Estimates, from a fitted model

Columns: ML-estimated volume per atom [Å³/atom]; ML-estimated Debye temperature Θ_D [K]; ML-estimated tensile modulus [GPa]; ML-estimated hardness [GPa]; ML-estimated thermal conductivity κ [W m⁻¹ K⁻¹]
AuO3Tm, 13.1, 320, 160, 7.2, 4.5
LiCoCuP2O8, 10.8, 490, 110, 7.6, 3.1
Ba4F5Ir2N4, 17.4, 260, 90, 3.99, 3.3
CeNi2Si5, 15.4, 480, 190, 8.5, 22
PtH2MnO5, 9.2, 430, 150, 7.5, 6.3
Ba2GaNSi, 26, 240, 65, 3.61, 1.5
CaS9Si3Ti, 22, 310, 49, 2.99, 1.1
As2CaCoO8Sr, 13.3, 410, 100, 4.30, 2.2
BaH12O4Ru2S4Te4, 16.6, 200, 23, 1.55, 1.1
Na3YS3O12, 13.0, 390, 55, 2.52, 1.6
IAl5, 23, 320, 66, 2.51, 25
SrCeSi2O6F, 13.3, 480, 140, 8.1, 2.2
As2Ir3O14Sr, 13.3, 320, 100, 6.9, 3.0
orthorhombic Ag2C2F2O6Pb (space group Cmcm, #63), 13.1, 220, 40, 1.91, 0.9
Si5Zr6, 17.9, 470, 240, 13.4, 19
Fe2N2O5, 11.7, 370, 69, 3.18, 4.1
ErGe2Rh2, 17.1, 310, 170, 5.1, 19
CeN0.92Ga0.08, 16.6, 370, 170, 14.0, 6.4
C6P4Si2Te, 19.9, 280, 41, 6.7, 9
Li4O13Sc2Si4, 10.9, 710, 160, 9.1, 4.6
Ni0.9Pd0.1S2, 15.7, 410, 130, 6.4, 6.1
DyInS2O, 19.3, 270, 90, 3.85, 2.1
Br3CsZn, 35, 120, 16, 0.57, 0.44
InO9ScW2, 14.7, 330, 100, 6.2, 2.9
SrHfSi2O7, 13.1, 490, 160, 8.7, 2.6
CaLi2Si4, 18.7, 470, 80, 4.52, 7.5
AgSiSe2 (space group P-1), 24, 170, 33, 1.42, 0.76
B2Ca3Cu7, 15.9, 320, 90, 4.75, 38
Ge2Os3Zn, 15.1, 320, 240, 8.3, 11
AlAu2Ti, 16.1, 190, 90, 3.16, 14
NiPb2, 21, 170, 67, 2.06, 25
BaCaSn, 38, 200, 42, 1.49, 1.1